Estimated by a model fitted to DFT

monoclinic HfO2 in P21/c, P on Hf's site next to interstitial N by ML-DFT-HSE06 -> pairing energy for neutral pair from neutral constituents (> 0 is attractive) 3.38 eV
ZrO2 in P42/nmc, C migration by the interstitial mechanism, tetragonal, charge +4 by ML-DFT-HSE06 -> migration barrier 1.5 eV